Machine-learning estimates for known or invented materials (not simulated directly):

When Ge1 Mg1 Rh2 Zn1(1 1 2) surface (No. 119) is calculated with ML-r2SCAN+rVV10, the electron work function is 4.48 eV.